Approximate values from a learned model for materials that may not exist.

F-43m ZnSe(110) on P63/mmc Hf2S(0001) by ML-r²SCAN+rVV10 (remark: this method failed a lab check) → work of separation 2.6 J/m²
magnesium silicon arsenide (I-42d, tetragonal), paired Si-on-Mg and Mg-on-Si antisites, charge: 0 by ML-r2SCAN → energy to exchange two nearby atoms 1.8 eV